{"formula": "Cu2Al", "sg": "Cm", "xc": "ML-r2SCAN", "lightness in the CIE L*a*b* color space": 80.8}
{"formula": "Nb4GeC2Te", "sg": "P-6m2", "xc": "ML-r2SCAN", "lightness in the CIE L*a*b* color space": 77.6}
{"formula": "La6Pd2In", "sg": "Immm", "xc": "ML-r2SCAN", "lightness in the CIE L*a*b* color space": 81.9}
{"formula": "Zr6Rh7In16", "sg": "Fm-3m", "xc": "ML-r2SCAN", "lightness in the CIE L*a*b* color space": 77.8}
{"formula": "Ni3Pt2Zn3", "sg": "R-3", "xc": "ML-r2SCAN", "lightness in the CIE L*a*b* color space": 82.3}
{"formula": "Sr4MnAg2Ir3", "sg": "P-43m", "xc": "ML-r2SCAN", "lightness in the CIE L*a*b* color space": 75.9}
{"formula": "ErPt5Re2", "sg": "Fmmm", "xc": "ML-r2SCAN", "lightness in the CIE L*a*b* color space": 80.6}
{"formula": "Nb3Si4C2", "sg": "R3", "xc": "ML-r2SCAN", "lightness in the CIE L*a*b* color space": 76.5}
{"formula": "HoSc42In8Pt16", "sg": "Immm", "xc": "ML-r2SCAN", "lightness in the CIE L*a*b* color space": 76.4}
{"formula": "AuP", "sg": "P42/mmc", "xc": "ML-r2SCAN", "lightness in the CIE L*a*b* color space": 68.7}
{"formula": "V5Rh6Ga", "sg": "Immm", "xc": "ML-r2SCAN", "lightness in the CIE L*a*b* color space": 83.1}
{"formula": "ordered Ba0.75Sr0.25Mg2", "sg": "P3m1", "xc": "ML-r2SCAN", "lightness in the CIE L*a*b* color space": 83.5}
{"formula": "Au12TlSn6", "sg": "R-3", "xc": "ML-r2SCAN", "lightness in the CIE L*a*b* color space": 88.6}
{"formula": "SmScPt2Ge2", "sg": "P3", "xc": "ML-r2SCAN", "lightness in the CIE L*a*b* color space": 72.0}
{"formula": "HfZr4N", "sg": "C2/c", "xc": "ML-r2SCAN", "lightness in the CIE L*a*b* color space": 79.2}
{"formula": "CeNi2In", "sg": "Fm-3m", "xc": "ML-r2SCAN", "lightness in the CIE L*a*b* color space": 77.4}
{"formula": "MgAlGe2Pd2Pt4", "sg": "P4/mmm", "xc": "ML-r2SCAN", "lightness in the CIE L*a*b* color space": 80.9}
{"formula": "Zr2CoCu", "sg": "Fm-3m", "xc": "ML-r2SCAN", "lightness in the CIE L*a*b* color space": 73.3}
{"formula": "Ta4BGeC2", "sg": "P4mm", "xc": "ML-r2SCAN", "lightness in the CIE L*a*b* color space": 77.0}
{"formula": "Eu3Au4Al2", "sg": "C2/m", "xc": "ML-r2SCAN", "lightness in the CIE L*a*b* color space": 80.1}
{"formula": "Y6As2TeS3", "sg": "R-3", "xc": "ML-r²SCAN+rVV10", "lightness in the CIE L*a*b* color space": 47.6}
{"formula": "Ta4V25", "sg": "I-43m", "xc": "ML-r2SCAN", "lightness in the CIE L*a*b* color space": 82.2}
{"formula": "Ca6CuGe9Ir12Au2", "sg": "P2/m", "xc": "ML-r2SCAN", "lightness in the CIE L*a*b* color space": 76.9}
{"formula": "SrZnGa", "sg": "P63/mmc", "xc": "ML-r2SCAN", "lightness in the CIE L*a*b* color space": 83.5}
{"formula": "Zr4Cu2In5", "sg": "P2/m", "xc": "ML-r2SCAN", "lightness in the CIE L*a*b* color space": 76.8}
{"formula": "Th4Co5Ga", "sg": "P4/mmm", "xc": "ML-r2SCAN", "lightness in the CIE L*a*b* color space": 80.4}
{"formula": "Ho2Ta3Zn4Co6Mo7", "sg": "I4/mmm", "xc": "ML-r2SCAN", "lightness in the CIE L*a*b* color space": 80.3}
{"formula": "Pt5Ru6", "sg": "C2/m", "xc": "ML-r2SCAN", "lightness in the CIE L*a*b* color space": 90.5}
{"formula": "Mo2TiInN", "sg": "P4/mmm", "xc": "ML-r2SCAN", "lightness in the CIE L*a*b* color space": 79.0}
{"formula": "SbCaZnSi", "sg": "F-43m", "xc": "ML-r2SCAN", "lightness in the CIE L*a*b* color space": 70.9}
{"formula": "NaCeNiS3", "sg": "Cmcm", "xc": "ML-r2SCAN", "lightness in the CIE L*a*b* color space": 57.4}
{"formula": "VCrMo2As6", "sg": "P-6", "xc": "ML-r2SCAN", "lightness in the CIE L*a*b* color space": 75.3}